ML estimates for real and hypothetical materials (not calculations):

ML-r2SCAN+rVV10 run on Cs₂CaCd₂S₄ [C2/m] finished: m_e* = 0.33 m₀
ML-r2SCAN run on MgAlZn₂ [Fm3̄m], neutral Zn-site vacancy, Zn-rich growth conditions finished: E_form = -0.20 eV
ML-r2SCAN run on V3Ir on O-terminated diamond(110) finished: specific interfacial energy = -2.44 J/m2
ML-r2SCAN+rVV10 run on amorphous 39.5Ga₂O₃·28.9La₂O₃·24.6WO₃·7In₂O₃ (remark: a learned potential made the glass) finished: gravimetric density = 6.02 g/cm³
ML-HSE06 run on Ce2Sn3Ge3S16 [I4/mmm] finished: estimated band gap E_g = 1.75 eV
ML-r2SCAN run on Ta5As4 on AlGaN2(0001) finished: specific interfacial energy = 1.42 J/m2
ML-r2SCAN+rVV10 run on GaGeSe₄ [I4̄2m] finished: ΔH_f = -0.32 eV per atom
ML-HSE06 + SOC run on junction between In₀.₃₇₅Ga₀.₆₂₅As₀.₈₁₂₅Sb₀.₁₈₇₅ and Hg₀.₀₆₂₅Mg₀.₉₃₇₅S₀.₅₆₂₅Te₀.₄₃₇₅ on ZnSe(001) (remark: this method failed a lab check) finished: VBO (In₀.₃₇₅Ga₀.₆₂₅As₀.₈₁₂₅Sb₀.₁₈₇₅ relative to Hg₀.₀₆₂₅Mg₀.₉₃₇₅S₀.₅₆₂₅Te₀.₄₃₇₅) = 1.09 eV
ML-r2SCAN run on YNiBN [P4/nmm] finished: estimated band gap E_g = 0.00 eV
ML-r2SCAN run on tungsten [Im3̄m], dilute Fe impurity finished: impurity solution energy relative to its pure element = 0.96 eV
ML-r2SCAN+rVV10 run on amorphous Ta₀.₈₄Hf₀.₁₆O₁.₀₆₂N₀.₉₀₅ (remark: a learned potential made the glass) finished: elastic modulus (E) = 146 GPa
ML-r2SCAN run on amorphous Si₀.₇₆B₀.₁₃Al₀.₁₁O₁.₅₁₁N₀.₂₄₆ (remark: a learned potential made the glass) finished: ε(0) = 4.49
ML-r2SCAN+rVV10 run on scandium disilicate (010) with a lutetium stannate (110) overlayer (remark: this method failed a lab check) finished: work per unit area to separate the interface into two free surfaces = 1.66 J/m2
ML-r2SCAN+rVV10 run on zinc germanium arsenide (100) with a dicalcium silicate (010) overlayer (remark: this method failed a lab check) finished: work per unit area to separate the interface into two free surfaces = 0.98 J/m2
ML-r2SCAN run on amorphous Si₀.₇₃Al₀.₂₁Ti₀.₀₆O₁.₀₄₈N₀.₅₆₄ (remark: a learned potential made the glass) finished: estimated band gap including tail states = 2.22 eV
ML-r2SCAN+rVV10 run on strontium metatantalate (001) with a CdZnTe₂(100) [zincblende (110)] overlayer, lattice match 4 (remark: this method failed a lab check) finished: work per unit area to separate the interface into two free surfaces = 0.42 J/m2